Sr3NiO4 (Aem2)
functional: ML-r2SCAN+U+rVV10
bulk modulus: 107 GPa

Ca3TbRh8 (R3m), (0001) face
functional: ML-r²SCAN
surface energy: 1.55 J/m²

Be (0001) on ZnO (10−10)
functional: ML-r2SCAN+rVV10
remark: this method failed a lab check
work of separation: 1.63 J/m²

Sb (0001) on Ti2N (110)
functional: ML-r2SCAN+rVV10
remark: this method failed a lab check
work of separation: 2.35 J/m²

Ta3Au/BAs (001) contact
functional: ML-r²SCAN
interface energy: 1.09 J/m²

Y3CoO6 (Cmc21), Vac_O migration, ion charge: -2, path: the easiest
functional: ML-r2SCAN on a learned potential's paths
migration barrier: 0.76 eV

MgBeSi2P4 (C2)
functional: ML-r2SCAN+rVV10
electron effective mass: 0.36 electron masses

AgCdAlS3 (Cm), at T = 300 K
functional: ML-r2SCAN+rVV10
isotopically pure lattice thermal conductivity: 1.53 W/(m K)

Rb2HfTeO6 (R3)
functional: ML-r²SCAN
electronic permittivity by r2SCAN: 3.18

non-crystalline Pb18.8Bi16.6Ga8.3O56.2
functional: ML-r2SCAN with HSE06's shift
remark: a learned potential made the glass; this method failed a lab check
predicted Tauc gap: 2.94 eV

In0.0625Al0.9375P/Al0.8125Ga0.1875P on GaAs(001)
functional: ML-HSE06 + spin-orbit coupling
remark: this method failed a lab check
hole barrier from the first layer into the second: -0.09 eV

La2O3 (P-3m1), (0001) face, from the bulk band edges
functional: ML-HSE
ionization energy: 6.34 eV

α-FeSi2/InAlP2 (110) contact
functional: ML-r2SCAN with HSE06 band edges
remark: this method failed a lab check
electron barrier: 1.00 eV

Fe2AlS4 (Fd-3m), (210) face
functional: ML-RPBE
adsorption energy of CO by RPBE: -0.67 eV

C2OTeCr (P21/m)
functional: ML-HSE06+D3
formation energy: -0.25 eV per atom

Hf/AlGaN2 (10-10) contact
functional: ML-r²SCAN
interface energy: -2.17 J/m²

TiRh3 on 4H-SiC(000-1)
functional: ML-r2SCAN with HSE06 band edges
remark: this method failed a lab check
electron barrier: 1.34 eV

BaMoO3 (100) (Pm-3m)/CdGeAs2 (110) (I-42d) interface
functional: ML-r2SCAN+rVV10
remark: this method failed a lab check
work of separation: 1.08 J/m²

C2/m NbAs2(20-1) on Fd-3m La2Hf2O7(110)
functional: ML-r2SCAN+rVV10 with HSE06 band edges
remark: this method failed a lab check
electron barrier: 2.65 eV

CaTa3S6 (P63/mcm), paired Ta-on-Ca and Ca-on-Ta antisites, charge: 0
functional: ML-r²SCAN
energy to exchange two nearby atoms: 4.54 eV

amorphous La0.6Ca0.4O1.3 deposited on SiGe
functional: ML-r2SCAN with hybrid band edges
remark: a learned potential made the glass; this method failed a lab check
electron barrier: 1.91 eV

non-crystalline SiC:H (46 at.% Si, 28 at.% C and 26 at.% H, 2.109 g/cc)
functional: ML-r2SCAN+rVV10
remark: a learned potential made the glass
Young's modulus: 109 GPa

Pu2(CN2)N2 (Pbcn)
functional: ML-r²SCAN
shear modulus: 48.2 GPa

non-crystalline Ti18.1Nb9.2Si4.5O68.2
functional: ML-r2SCAN+rVV10
remark: a learned potential made the glass
Young's modulus: 93 GPa